Pd(110)–MoSi2N4 monolayer interface by ML-r2SCAN+rVV10 with HSE06 band edges (remark: this method failed a lab check) => barrier height ΦBn 0.45 eV
tetragonal Li6MgO4 (P42/nmc, #137) by ML-r2SCAN => modulus of elasticity in shear 64 GPa
Ag2PdS2 (Immm) by ML-r2SCAN => ε(0) 22.4
rhombohedral Cd4ZnTe5 (R3m, #160), I-for-Te substitution by ML-r2SCAN+rVV10 with HSE06 band edges (remark: further charges may be stable) => (0/-1) thermodynamic transition level above the valence band edge 1.78 eV
rhombohedral Mn3Ir4 (10-11) surface (R-3m, #166) by ML-r2SCAN => work function 4.40 eV
monoclinic Rb2CeScSe4 (P2/m, #10) by ML-r2SCAN+rVV10 => effective mass of electrons 0.97 m0
melt-quenched amorphous Se₇₈As₁₅S₇ by an ML model of a learned potential => mass density ρm 4.00 g cm⁻³
TiZn3 on top of CdS(000-1) by ML-r2SCAN => interfacial energy γ -0.16 J/m^2
GaN(11−20) covered by Sn(100) by ML-r2SCAN+rVV10 with HSE06 band edges => barrier height ΦBn 1.03 eV
HgxZn1−xSe (x = 0.1875)/InxGa1−xP (x = 0.1875) interface grown on Ge(110) by ML-HSE06+SOC (remark: this method failed a lab check) => valence band offset of Hg0.1875Zn0.8125Se with respect to In0.1875Ga0.8125P -0.21 eV
Mg2GeSiP4 (I-4), O on P's site by ML-r2SCAN with HSE06 band edges (remark: further charges may be stable) => (0/-1) thermodynamic transition level above the valence band edge 1.27 eV
rhombohedral AgGaO2 (01-12) surface (R-3m, #166) by an ML model of the study of adsorption in HSE06 (starting from r2SCAN's structures) => adsorption energy E_ads of H at the HSE06 level 0.34 eV